Surrogate-model predictions

hafnium oxide (HfO2) (Pca21, No. 29), complex of an interstitial cobalt atom and an iron-on-hafnium substitution; ML-HSE (remark: shallow levels aren't counted); triple acceptor level (-2/-3) above Ev 5.39 eV